| Compound | Symmetry | Functional | Cohesive energy [eV atom⁻¹] |
|---|---|---|---|
| CoPtSi₂ | P4/mmm | ML-r2SCAN | 5.34 |
| NiSn₄Y | Cmmm | ML-r2SCAN | 3.95 |
| As₄Au₆Ca₄LaPt | Ima2 | ML-r2SCAN | 4.06 |
| Ge₇O₃₂Pb₂Zr₇ | P1 | ML-r2SCAN | 5.95 |
| C₆H₁₄O₂Se₂ | P1̄ | ML-r²SCAN+rVV10 | 4.00 |
| C₁₃H₁₆Ru | P1̄ | ML-r²SCAN+rVV10 | 4.86 |
| FeGe₃Ni₆Sn | Pmm2 | ML-r2SCAN | 4.51 |
| Al₅B₂N₆O₂Rb | Cmc2₁ | ML-r²SCAN+rVV10 | 5.96 |
| BaIrO₆Te | P312 | ML-r2SCAN | 4.71 |
| Co4Sn2BiAs | Pca21 | ML-r2SCAN | 3.74 |
| Sc31AsO64 | Cm | ML-r2SCAN | 6.36 |
| CuNiRhSr | R3m | ML-r2SCAN | 4.06 |